Machine-learning estimates for known or invented materials (not calculations).

Calculations on the InAs/MgSe0.6875Te0.3125 heterojunction, pseudomorphic on InSb(001) with ML-HSE06 + SOC (remark: this method failed a lab check) yield a valence band discontinuity ΔE_v (positive if higher in InAs) of 1.03 eV.
Calculations on Al0.9375Ga0.0625As0.4375Sb0.5625/In0.5Al0.5As on GaP(110) with ML-HSE06 + SOC (remark: this method failed a lab check) yield a valence band discontinuity ΔE_v (positive if higher in Al0.9375Ga0.0625As0.4375Sb0.5625) of 0.43 eV.
With ML-HSE06 + SOC, we obtain for Ge/Cd0.125Mg0.875S0.875Te0.125 on InP(001) (remark: this method failed a lab check) a valence band discontinuity ΔE_v (positive if higher in Ge) of 2.11 eV.
Calculations on the InAs/In0.4375Al0.5625As heterojunction, pseudomorphic on In0.625Al0.375As(001) with ML-HSE06 + SOC (remark: this method failed a lab check) yield a valence band discontinuity ΔE_v (positive if higher in InAs) of 0.36 eV.
Calculations on the In0.5625Al0.1875Ga0.25As/InAs heterojunction, pseudomorphic on InP(001) with ML-HSE06 + SOC (remark: this method failed a lab check) yield a valence band discontinuity ΔE_v (positive if higher in In0.5625Al0.1875Ga0.25As) of -0.24 eV.
With ML-HSE06 + SOC, we obtain for the In0.6875Ga0.3125As0.5P0.5/In0.5Ga0.5As heterojunction, pseudomorphic on InP(001) (remark: this method failed a lab check) a valence band discontinuity ΔE_v (positive if higher in In0.6875Ga0.3125As0.5P0.5) of -0.18 eV.
Calculations on Cd0.125Mg0.875S/MgS0.875Se0.125 on Ge(110) with ML-HSE06 + SOC (remark: this method failed a lab check) yield a valence band discontinuity ΔE_v (positive if higher in Cd0.125Mg0.875S) of -0.06 eV.
With ML-HSE06 + SOC, we obtain for InAs0.4375P0.5625/MgSe on CdTe(001) (remark: this method failed a lab check) a valence band discontinuity ΔE_v (positive if higher in InAs0.4375P0.5625) of 1.38 eV.
Calculations on the Si0.75Ge0.25/Si0.84375Ge0.125Sn0.03125 heterojunction, pseudomorphic on Si0.5Ge0.5(001) with ML-HSE06 + SOC (remark: this method failed a lab check) yield a valence band discontinuity ΔE_v (positive if higher in Si0.75Ge0.25) of 0.03 eV.
With ML-HSE06 + SOC, we obtain for In0.625Al0.0625Ga0.3125As/Ge on Al0.5Ga0.5P(001) (remark: this method failed a lab check) a valence band discontinuity ΔE_v (positive if higher in In0.625Al0.0625Ga0.3125As) of -0.41 eV.
With ML-HSE06 + SOC, we obtain for InAs0.625P0.375/InP on In0.0625Al0.9375As(001) (remark: this method failed a lab check) a valence band discontinuity ΔE_v (positive if higher in InAs0.625P0.375) of 0.43 eV.
With ML-HSE06 + SOC, we obtain for the In0.8125Ga0.1875As/GaAs0.875Sb0.125 heterojunction, pseudomorphic on GaP0.9375Sb0.0625(001) (remark: this method failed a lab check) a valence band discontinuity ΔE_v (positive if higher in In0.8125Ga0.1875As) of 0.07 eV.